Mn5GeSn2 (Amm2)
functional: ML-DFT-r2SCAN
P(EF): -15 %